Q: What does ML-r2SCAN give for orthorhombic As6In5Sn (space group Cmmm)?
A: The E_form is -0.20 eV per atom.

Task: estimate the ML-r2SCAN with HSE06's shift result for non-crystalline Ti19.5B18.8O50.6N11.1 (remark: a learned potential made the glass; this method failed a lab check).
Answer: estimated E_Tauc 3.60 eV

Q: What does ML-r2SCAN give for an isolated Si impurity in hexagonal Ti (space group P6_3/mmc)?
A: The heat of solution ΔH_sol from the pure element is -1.37 eV.

Q: What does ML-r2SCAN give for rhombohedral Ba3Ag3Sn8 (space group R-3m)?
A: The free-carrier plasma frequency is 3.26 eV.

Q: What does ML-r2SCAN give for monoclinic SrLa2Zr2O9 (space group C2/m)?
A: The electron effective mass is 1.34 m_e.

Q: What does ML-r2SCAN give for tetragonal HgCd2Sr2Se5 (space group I-4m2)?
A: The average lattice thermal conductivity κL at 300 K without isotope scattering (Boltzmann transport equation, r2SCAN) is 0.67 W/m·K.

Q: What does ML-r2SCAN give for the (010) facet of orthorhombic MgSe2 (space group Pnnm) (from the bulk band edges)?
A: The E_vac − E_VBM is 5.58 eV.

Task: estimate the ML-r2SCAN result for a solid solution of palladium in iridium at a temperature of 600 K.
Answer: Gibbs free energy of grain boundary segregation -0.34 eV

Task: estimate the ML-r2SCAN+rVV10 with HSE06 band edges result for Co (0001) deposited on SrF2 (110).
Answer: Schottky barrier to the conduction band 3.85 eV

Task: estimate the ML-r2SCAN+rVV10 with HSE06 band edges result for P63/mmc AuSn(10-11) on R3m InGaZnO4(11-20) (remark: this method failed a lab check).
Answer: Schottky barrier to the conduction band 0.25 eV

Q: What does ML-r2SCAN give for the (123) facet of orthorhombic Mg5V6Ge (space group Immm)?
A: The WF is 3.96 eV.

Task: estimate the ML-HSE06 + spin-orbit coupling result for the In0.125Al0.875P0.6875Sb0.3125/AlxGa1−xAs (x = 0.75) heterojunction, coherently strained to (001)-oriented In0.25Al0.75P (remark: this method failed a lab check).
Answer: conduction-band edge of Al0.75Ga0.25As above that of In0.125Al0.875P0.6875Sb0.3125 0.25 eV

Q: What does an ML model of a dielectric-dependent hybrid + spin-orbit coupling give for the BaxPb1−xSnO3 (x = 0.5)/PbZrxSn1−xO3 (x = 0.75) heterojunction, coherently strained to (001)-oriented PbZr0.75Sn0.25O3 (remark: this method failed a lab check)?
A: The conduction-band edge of PbZr0.75Sn0.25O3 above that of Ba0.5Pb0.5SnO3 is 1.27 eV.

Task: estimate the ML-r2SCAN+rVV10 with HSE06 band edges result for Al (111) deposited on tetragonal zirconia-type ZrO2 (101).
Answer: Schottky barrier to the conduction band 1.24 eV

Q: What does ML-r2SCAN give for Sc3W on amorphous ZrO2 (remark: a learned potential made the glass)?
A: The work of separation with slabs frozen at the interface geometry is 4.63 J m⁻².

Task: estimate the ML-r2SCAN result for monoclinic LaTi2TaO8 (space group Cm).
Answer: shear modulus 66 GPa